# A fitted model's guesses for real and hypothetical materials (not first-principles results)

Task: estimate the ML-r²SCAN+rVV10 with HSE06 band edges result for Ti3B4(001) on an InSe(0001) (P-6m2) substrate (remark: this method failed a lab check).
Answer: barrier height Φ_Bn 0.47 eV

Task: estimate the ML-r²SCAN+rVV10 with HSE06 band edges result for Ba on Cs's site in CsNaTe in P4/nmm (remark: further charges may be stable).
Answer: (1+/0) donor level above the valence band 2.84 eV